Estimates for ideal, clean interfaces

MoP(0001) (P-6m2)/Ta(110) (Im-3m) junction
functional: ML-estimated r2SCAN+rVV10
work of separation: 5.5 J/m²

TiTe2(0001) (P-3m1)/CrBr3(0001) (R-3) junction
functional: ML-estimated r2SCAN+rVV10
remark: this method failed a lab check: work of separation
work of separation: 0.3 J/m²

Ba2Nb5O9(001) (P4/mmm)/NaCl(100) (Fm-3m) junction
functional: ML-estimated r2SCAN+rVV10
remark: this method failed a lab check: work of separation
work of separation: 0.5 J/m²

Al(001)/Ta-terminated Ta2B(001) interface
functional: ML-estimated r2SCAN+rVV10
remark: this method has passed no lab check, and failed one on pairs that react
work of separation: 3.7 J/m²

Sb(0001)/Al-terminated LiAlO2(101) interface
functional: ML-estimated r2SCAN+rVV10
remark: this method failed a lab check: a work of adhesion's change between two substrates
work of separation: 0.4 J/m²

P4/mmm FePt(001) on P6/mmm YB2(10-11)
functional: ML-estimated r2SCAN+rVV10
work of separation: 3.4 J/m²

TiN(001)/Ni2B(112) interface
functional: ML-estimated r2SCAN+rVV10
remark: this method has passed no lab check, and failed one on pairs that react
work of separation: 2.4 J/m²

YPd3(100) (Pm-3m)/ZnS(110) (F-43m) junction
functional: ML-estimated r2SCAN+rVV10
remark: this method failed a lab check: work of separation
work of separation: 1.5 J/m²